{"compound": "F-43m AlSb(100) on Pmn21 Ag3PS4(100)", "method": "ML-r2SCAN+rVV10 with HSE06 band edges", "valence-band offset (AlSb minus Ag3PS4) [eV]": 1.30}
{"compound": "3C-SiC (100) with a BeAu overlayer", "method": "ML-r2SCAN", "interface energy [J/m2]": 1.35}
{"compound": "monoclinic Ag4Mg5Ni2", "space_group": "No. 10", "method": "ML-r2SCAN", "shear modulus [GPa]": 31.0}
{"compound": "LaBO3 (100)/SiC (100) [F-43m] interface", "method": "ML-r2SCAN+rVV10 with HSE06 band edges", "valence-band offset (LaBO3 minus SiC) [eV]": -2.83}
{"compound": "amorphous Al0.7Si0.3O1N0.43 on 4H-SiC", "method": "ML-r2SCAN with hybrid band edges", "remark": "a learned potential made the glass; this method failed a lab check", "conduction band discontinuity (Al0.7Si0.3O1N0.43 relative to 4H-SiC) [eV]": 1.16}
{"compound": "ML PbI2 supported on In (101)", "method": "ML-r2SCAN+rVV10 with HSE06 band edges", "remark": "this method failed a lab check", "n-type SBH [eV]": -0.26}
{"compound": "SrZr0.5Ti0.5O3/SrHfO3 on SrGeO3(001)", "method": "an ML model of a dielectric-dependent hybrid + SOC", "remark": "this method failed a lab check", "conduction-band offset (SrHfO3 minus SrZr0.5Ti0.5O3) [eV]": 1.35}
{"compound": "rhombohedral CSe2Zr2", "space_group": "No. 166", "method": "ML-r2SCAN+rVV10", "shear modulus [GPa]": 33.0}
{"compound": "film of Ba (110) on MgWO4 (−111)", "method": "ML-r2SCAN+rVV10", "remark": "this method failed a lab check", "W_sep [J/m2]": 1.63}
{"compound": "orthorhombic IrPaS4", "space_group": "No. 66", "system": "V_S⁰ defect, S-rich regime", "method": "ML-r2SCAN+D4", "formation enthalpy [eV]": 2.22}
{"compound": "Ba10Li5O17", "space_group": "P-1", "method": "ML-r2SCAN", "compression modulus [GPa]": 61}
{"compound": "Ti2AlN (0001) contact to GdGaO3 (110)", "method": "ML-r2SCAN+rVV10 with HSE06 band edges", "remark": "this method failed a lab check; 4f levels left out", "n-type SBH [eV]": 2.05}
{"compound": "monoclinic Cd4S2Se3Te2", "space_group": "No. 11", "system": "V_Cd defect, under the most favorable growth conditions for the defect", "method": "ML-r2SCAN+rVV10 with HSE06 band edges", "remark": "further charges may be stable", "defect formation energy at mid-gap [eV]": 0.46}
{"compound": "tetragonal AlNaSe2", "space_group": "No. 122", "system": "paired Se-on-Al and Al-on-Se antisites, charge: 0", "method": "ML-r2SCAN+rVV10", "formation energy of a pair of neighbouring anti-site defects [eV]": 4.27}
{"compound": "CaYGe3", "space_group": "P-1", "method": "ML-r2SCAN", "formation energy from the elements [eV atom⁻¹]": -0.66}
{"compound": "orthorhombic Fe3O12Sb2Ta", "space_group": "No. 65", "method": "ML-r2SCAN+U", "formation energy from the elements [eV atom⁻¹]": -1.97}